Machine-learning estimates for real and hypothetical materials (not first-principles results).

With ML-r²SCAN+rVV10 with HSE06 band edges, we obtain for Ru(0001) on top of ZnSe(111)B, lattice match 3 (remark: this method failed a lab check) a p-type Schottky barrier height of 1.21 eV.